These calculated values have been blurred a little, so none is exact

Within approximate HSE06, substitutional C on the Si site in the first coordination shell of substitutional B on the Si site in α-quartz SiO2 (P3221) is found to have a binding energy (attraction positive) for B_Si(-1) + C_Si(0) → B_Si–C_Si(-1) of -0.5 eV. Within approximate HSE06, substitutional Al on the Zr sublattice paired with W in place of one Hf atom in Hf0.5Zr0.5O2 in hafnia's polar orthorhombic form, with Hf and Zr in alternate (001) planes is found to have a transition level above valence band (0/-1) of 3.39 eV. The Sn_Ga–V_Ga complex in charge state -2 in GaSb (zinc-blende) was studied in approximate r2SCAN, where its migration barrier (in all three dimensions) equals 1.75 eV. Within approximate HSE06, the nearest-neighbour pair of substitutional Na on the Mg site and the Na_Mg substitutional defect in periclase (MgO) is found to have a binding energy of the complex formed via Na_Mg(-1) + Na_Mg(0) → Na_Mg–Na_Mg(-1) of 0.66 eV. A complex of Mg occupying one Ga site and Cd at a site normally held by Ga at nearest-neighbour separation in zinc-blende GaP (F-43m) was studied in approximate HSE06, where its binding energy for E_F pinned at mid-gap equals -0.04 eV. A vacancy of Sn next to interstitial H in rutile SnO2 was studied in approximate HSE06 (remark: the host may rearrange around v_Sn–H_i(0); v_Sn–H_i can rearrange into a lower defect; v_Sn(0) can rearrange into a lower defect; the host may rearrange around v_Sn(0); v_Sn can rearrange into a lower defect), where its binding energy (positive if they attract) (between neutral defects) equals 3.14 eV. Within approximate HSE06, the Hf_Ge substitutional defect adjacent to Hf on the Ge sublattice in α-quartz GeO2 is found to have a complex binding energy with E_F at the host's own trapped hole's level of 0.39 eV. A single Zr atom replacing La as a nearest neighbour of Ge substituting for La in A-La2O3 was studied in approximate HSE06 (remark: Ge_La–Zr_La(0) has rearranged away from the named sites; the host may rearrange around Ge_La–Zr_La(0)), where its ε(0/-2) above the valence band maximum equals 4.23 eV. Within approximate HSE06, F on O's site next to La on Al's site in sapphire (Al2O3) (remark: some electrons of F_O–La_Al(-2) may be the host's own) is found to have a position of the -1/-2 level above the VBM of 7.93 eV. Within approximate r2SCAN, O-site N with an adjacent O vacancy in the +1 charge state in rhombohedral LaAlO3 is found to have a migration barrier (in all three dimensions) of 1.26 eV. The 1NN complex of Mo on the In sublattice with substitutional Zr on the In site in bixbyite In2O3 (Ia-3) was studied in approximate HSE06, where its binding energy with the Fermi level at the conduction band's bottom equals -0.01 eV. A vacancy on the hafnium site paired with an extra, interstitial hydrogen atom in HfO2 (Pca21) was studied in approximate HSE06 (remark: the host may rearrange around v_Hf–H_i(+2); a lower state of v_Hf–H_i(+2) may be missing; v_Hf(0) can rearrange into a lower defect; the host may rearrange around v_Hf(0); v_Hf can rearrange into a lower defect), where its binding energy associated with v_Hf(0) + H_i(+1) + h⁺ → v_Hf–H_i(+2) equals 2.01 eV. Within approximate HSE06, Cd on the Ga sublattice with substitutional Li on the Ga site as its nearest neighbour in alpha-GaN (remark: the host may rearrange around Cd_Ga–Li_Ga(0)) is found to have a transition level above valence band (0/-2) of 1.5 eV. Within approximate HSE06, the Ge vacancy next to a vacant Ge site in germanium is found to have a fixed-charge binding energy (q = -4) of 1.04 eV. Within approximate HSE06, the O monovacancy and the S-on-O substitution side by side in B4 ZnO is found to have a ε(+2/0) above the valence band maximum of 1.88 eV. Within approximate HSE06, Te on Si's site next to interstitial O in silicon is found to have a +1/0 level, VBM-referenced of 1.55 eV. Within approximate HSE06, the nearest-neighbour configuration of Y substituting for Hf and one N atom in place of a host O atom in hafnon, HfSiO4 (remark: N_O–Y_Hf(+4) may not be converged; the host may rearrange around N_O–Y_Hf(+1); the host may rearrange around N_O–Y_Hf(+4)) is found to have an energy of the +4/+1 transition below the conduction band bottom of 5.79 eV. Ti migration by the interstitial mechanism in BN (P63/mmc) (hexagonal, charge +2, unpaired electrons: 2) was studied in approximate r2SCAN, where its hopping barrier for long-range diffusion (within the (0 0 1) plane) equals 0.73 eV. The N_O substitutional defect immediately neighbouring Si on the Sc sublattice in cubic Sc2O3 was studied in approximate HSE06 (remark: N_O–Si_Sc(+6) may not be converged; the host may rearrange around N_O–Si_Sc(+6)), where its ε(+6/+5) − E_V equals 0.89 eV. Within approximate HSE06, an extra, interstitial Ga atom beside substitutional C on the O sublattice in beta-Ga2O3 (C2/m) is found to have a defect-pair binding energy for C_O(0) + Ga_i(+1) → C_O–Ga_i(+1) of 3.8 eV. Within approximate r2SCAN, Ag interstitial in charge state 0 in YF3 (Pnma) (orthorhombic, unpaired electrons: 1) is found to have a migration enthalpy (along [0 1 0]) of 0.81 eV. Within approximate HSE06, a single O vacancy and a single O vacancy side by side in monoclinic ZrO2 is found to have a fixed-charge binding energy for v_O(0) + v_O(0) → v_O–v_O(0) of 0.03 eV. Within approximate HSE06, a nearest-neighbor pair of a V_Al vacancy and a Si_Al substitution in zinc-blende AlAs (F-43m) (remark: Si_Al–v_Al can rearrange into a lower defect) is found to have a -1/-2 level, VBM-referenced of 0.62 eV. Within approximate HSE06, the Al_Y-V_Y pair in C-type Y2O3 (remark: the host may rearrange around Al_Y–v_Y(0)) is found to have a reaction energy gain for Al_Y(0) + v_Y(0) → Al_Y–v_Y(0) of 1.15 eV.